Machine-learning estimates, not calculations

According to ML-estimated HSE06, Be$_{\mathrm{Hf}}$-Se$_{\mathrm{O}}$ in m-HfO$_{2}$ has an E$_{bind}$ for neutral defects (> 0 is attractive) of 4.23 eV. At the ML-predicted r²SCAN level, P migration by the vacancy mechanism in Al2O3 [C2/m] (θ-phase, on O's site, paired with a vacancy of O, charge +1) shows a migration barrier of 2.86 eV. According to ML-predicted HSE06, V$_{\mathrm{Si}}$-Cu$_{\mathrm{i}}$ in 4H-SiC has an E$_{bind}$ for V$_{\mathrm{Si}}^{0}$ + Cu$_{\mathrm{i}}^{+}$ -> (V$_{\mathrm{Si}}$–Cu$_{\mathrm{i}}$)$^{+}$ (> 0 is attractive) of 1.94 eV. According to estimated HSE06, Be$_{\mathrm{i}}$-F$_{\mathrm{i}}$ in wurtzite GaN has an E$_{bind}$ for neutral defects (> 0 is attractive) of 4.14 eV. At the ML-predicted HSE06 level, Zr$_{\mathrm{Ga}}$-H$_{\mathrm{i}}$ in zinc blende GaAs [F-43m, No. 216] shows an E$_{bind}$ for Zr$_{\mathrm{Ga}}^{+}$ + H$_{\mathrm{i}}^{-}$ -> (Zr$_{\mathrm{Ga}}$–H$_{\mathrm{i}}$)$^{0}$ (> 0 is attractive) of 0.86 eV. According to ML-estimated HSE06, Ge$_{\mathrm{Hf}}$-V$_{\mathrm{Hf}}$ in ordered Hf$_{0.5}$Zr$_{0.5}$O$_{2}$ [Pc, No. 7] (ordered alloy structure) has an E$_{bind}$ for Ge$_{\mathrm{Hf}}^{0}$ + V$_{\mathrm{Hf}}^{2-}$ -> (Ge$_{\mathrm{Hf}}$–V$_{\mathrm{Hf}}$)$^{2-}$ (> 0 is attractive) of 0.72 eV. According to ML-estimated HSE06, Pd$_{\mathrm{Si}}$-Pt$_{\mathrm{Si}}$ in diamond cubic Si [Fd-3m, No. 227] has an E$_{bind}$ for n-type limit, E$_{F}$ = E$_{c}$ (> 0 is attractive) of 1.02 eV. At the ML-predicted r²SCAN level, Ga hopping between interstitial positions in α-quartz SiO$_{2}$ (charge state +1) shows a migration barrier of 0.24 eV. At the surrogate HSE06 level, Sc$_{\mathrm{Al}}$-Be$_{\mathrm{i}}$ in w-AlN (remark: shallow levels aren't counted) shows a (0/2+) defect level above the top of the valence band of 3.75 eV.